- InBi on AlAs(110): ML-r²SCAN interface energy 0.68 J/m²
- Cs3Ba8Ge5At17 [Pmmm, no. 47]: ML-r2SCAN+rVV10 electron effective mass 0.41 m_e
- FeW on amorphous Al2O3: ML-r²SCAN (remark: a learned potential made the glass) unrelaxed work of separation 2.45 J/m²
- melt-quenched amorphous Si0.53Al0.47O1.77: ML-r²SCAN (remark: a learned potential made the glass) formation energy -2.98 eV/atom
- As2Te3(201)/AgInO2(01-12) heterojunction: ML-r2SCAN+rVV10 with HSE06 band edges valence offset (film less substrate) 0.87 eV
- Li2ZnHgAsCl3 [Pna21, no. 33], temperature: 300: ML-r2SCAN+rVV10 mean lattice thermal conductivity with one isotope of each element at 300 K by the Boltzmann equation in r2SCAN 0.79 W/(m K)
- BeHfAsP [I212121], P on As's site, in the growth that favours it most: ML-r2SCAN with HSE06 band edges (remark: further charges may be stable) formation energy with Fermi level in mid gap -0.01 eV
- ThPtSn [F-43m, no. 216]: ML-r²SCAN mean lattice thermal conductivity with one isotope of each element at 300 K by the Boltzmann equation in r2SCAN 4.2 W/(m K)